Estimates for ideal, clean interfaces

orthorhombic ScGe(010) deposited on cubic ScAuSn(110) by estimated r2SCAN+rVV10 (remark: this method failed a lab check: work of separation) => W<sub>sep</sub> 1.89 J/m2
Cmcm BaCu4S3(011) on Pm-3m BaSnO3(110) by estimated r2SCAN+rVV10 => W<sub>sep</sub> 1.07 J/m2
P6/mmm VB2(10-12) on Pm-3m PdCu3(100) by estimated r2SCAN+rVV10 => W<sub>sep</sub> 3.72 J/m2
tetragonal BaSrTi<sub>2</sub>O<sub>6</sub>(110) [perovskite (100)] deposited on orthorhombic CaZrO<sub>3</sub>(010) by estimated r2SCAN+rVV10 => W<sub>sep</sub> 2.97 J/m2
spinel ZnRh<sub>2</sub>O<sub>4</sub>(100) deposited on cubic ZnTe(100) by estimated r2SCAN+rVV10 => W<sub>sep</sub> 1.66 J/m2
orthorhombic Pb<sub>3</sub>O<sub>4</sub>(100) deposited on monoclinic HfO<sub>2</sub>(10-1) by estimated r2SCAN+rVV10 => W<sub>sep</sub> 1.03 J/m2
Cu<sub>3</sub>Au(111) on NiSi<sub>2</sub>(111) (fluorite type) by estimated r2SCAN+rVV10 (remark: this method has passed no lab check, and failed one on pairs that react) => W<sub>sep</sub> 2.59 J/m2
Pnma Ir2Si(001) on I4/mmm TiAl3(001) by estimated r2SCAN+rVV10 => W<sub>sep</sub> 4.43 J/m2
Au(111) on WO<sub>2</sub>(111) (tugarinovite type) by estimated r2SCAN+rVV10 (remark: this method has passed no lab check, and failed one on pairs that react) => W<sub>sep</sub> 1.34 J/m2
rock-salt NbN(100) deposited on hexagonal Tb(0001) by estimated r2SCAN+rVV10 => W<sub>sep</sub> 2.72 J/m2
V(110) on Nb<sub>2</sub>O<sub>5</sub>(110) (B-type pentoxide type) by estimated r2SCAN+rVV10 (remark: this method failed a lab check: a work of adhesion's change between two substrates) => W<sub>sep</sub> 3.11 J/m2
body-centered cubic V(110) deposited on trigonal CaMg<sub>2</sub>Bi<sub>2</sub>(10-11) by estimated r2SCAN+rVV10 (remark: this method failed a lab check: work of separation) => W<sub>sep</sub> 1.65 J/m2
hexagonal V<sub>2</sub>AlC(0001) deposited on face-centered cubic Pb(110) by estimated r2SCAN+rVV10 => W<sub>sep</sub> 2.64 J/m2
body-centered cubic Li(110) deposited on M-GdNbO<sub>4</sub>(110) by estimated r2SCAN+rVV10 (remark: this method failed a lab check: work of separation) => W<sub>sep</sub> 1.56 J/m2
CuZn(110) on Al-terminated Nb<sub>2</sub>AlC(0001) (211 MAX type) by estimated r2SCAN+rVV10 (remark: this method has passed no lab check, and failed one on pairs that react) => W<sub>sep</sub> 2.92 J/m2
I-42d CuBSe2(101) on Pnma GdScO3(100) by estimated r2SCAN+rVV10 => W<sub>sep</sub> 1.24 J/m2
Ag(001) on VN(001) (rock salt type) by estimated r2SCAN+rVV10 (remark: this method has passed no lab check, and failed one on pairs that react) => W<sub>sep</sub> 1.4 J/m2
Al(001) on HfN(110) (rock salt type) by estimated r2SCAN+rVV10 (remark: this method has passed no lab check, and failed one on pairs that react) => W<sub>sep</sub> 3.03 J/m2
Cm ScAl3N4(010) [wurtzite (11-20)] on P63/mmc InGaO3(0001) by estimated r2SCAN+rVV10 => W<sub>sep</sub> 2.74 J/m2
P4/mmm FeNi(100) on F-43m BeTe(110) by estimated r2SCAN+rVV10 (remark: this method failed a lab check: work of separation) => W<sub>sep</sub> 1.48 J/m2
Tl(0001) on MoN(10−11) (δ-MoN type) by estimated r2SCAN+rVV10 (remark: this method has passed no lab check, and failed one on pairs that react) => W<sub>sep</sub> 1.58 J/m2
rhombohedral perovskite LaCuO<sub>3</sub>(10-14) deposited on cotunnite-type BaH<sub>2</sub>(100) by estimated r2SCAN+rVV10 (remark: this method failed a lab check: work of separation) => W<sub>sep</sub> 1.75 J/m2
tetragonal Nb<sub>5</sub>Se<sub>4</sub>(110) deposited on cubic Nb<sub>3</sub>Ge(110) by estimated r2SCAN+rVV10 => W<sub>sep</sub> 2.59 J/m2
hexagonal ScB<sub>2</sub>(10-11) deposited on orthorhombic FeAl<sub>3</sub>Si<sub>2</sub>(110) by estimated r2SCAN+rVV10 => W<sub>sep</sub> 2.94 J/m2
orthorhombic PdSi(101) deposited on orthorhombic Sr<sub>2</sub>Sn(001) by estimated r2SCAN+rVV10 (remark: this method failed a lab check: work of separation) => W<sub>sep</sub> 1.67 J/m2
rhombohedral RbHoS<sub>2</sub>(10-14) deposited on orthorhombic BaZnOS(010) by estimated r2SCAN+rVV10 => W<sub>sep</sub> 0.51 J/m2
orthorhombic CoB(210) deposited on CaF2-type NiSi<sub>2</sub>(110) by estimated r2SCAN+rVV10 => W<sub>sep</sub> 3.49 J/m2
face-centered cubic Al(111) deposited on bct In(001) by estimated r2SCAN+rVV10 => W<sub>sep</sub> 1.17 J/m2
CrB-type NiB(010) deposited on tetragonal AgInSe<sub>2</sub>(110) by estimated r2SCAN+rVV10 (remark: this method failed a lab check: work of separation) => W<sub>sep</sub> 1.03 J/m2
Ni(001) on B2O3(01−11) (trigonal boria structure) by estimated r2SCAN+rVV10 (remark: this method failed a lab check: a work of adhesion's change between two substrates) => W<sub>sep</sub> 0.64 J/m2
orthorhombic CaTi<sub>2</sub>O<sub>4</sub>(010) deposited on trigonal SrMg<sub>2</sub>N<sub>2</sub>(0001) by estimated r2SCAN+rVV10 (remark: this method failed a lab check: work of separation) => W<sub>sep</sub> 1.65 J/m2
body-centered cubic Mo(100) deposited on cubic LaPt<sub>2</sub>(110) by estimated r2SCAN+rVV10 => W<sub>sep</sub> 3.61 J/m2